Crystal	Symmetry	Functional	Vibrational free energy (100 K) [meV/atom]
Al3Ir	P63/mmc, No. 194	ML-r2SCAN	42.6
GaMgO2	Pna21, No. 33	ML-r2SCAN	64.4
Ni3CoCr8Se4O12	I41/amd, No. 141	ML-r2SCAN+U	61.3
MoNbSi	P-62m, No. 189	ML-r2SCAN	44.4
GaRuCoY2	Imm2, No. 44	ML-r2SCAN	21.0
rubidium antimonide (Rb3Sb)	Fm-3m, No. 225	ML-r2SCAN+rVV10	-4.0
CaRbPS4	P2/c, No. 13	ML-r2SCAN+rVV10	37.2
MgAu2S4O16	C2/m, No. 12	ML-r2SCAN	93.0
Co3Zn9Rb3FrO24	P321, No. 150	ML-r2SCAN+rVV10	59.0
Ca2SnO4	P21	ML-r2SCAN	58.4
AlZnPO4	Imma, No. 74	ML-r2SCAN+U	83.2
CaYP7S20	C2/c	ML-r2SCAN	47.5